monoclinic Al2Sc2CdHg3Rb4Te12 (C2/c), temperature: 300 by ML-DFT-r2SCAN → directionally averaged lattice thermal conductivity κ_l at 300 K for a monoisotopic composition (Peierls–Boltzmann equation, r2SCAN) 0.265 W m-1 K-1
orthorhombic MgLu4Ge4 (Pnma) by ML-DFT-r2SCAN → plasma frequency 1.95 eV
monoclinic Sc2Na2RbCs3Cl12 (Cm) by ML-DFT-r2SCAN → high-frequency dielectric constant ε_∞ (r2SCAN) 2.69
La2FeO4 (Cmce) by ML-r²SCAN and HSE06 → electronic dielectric constant 4.77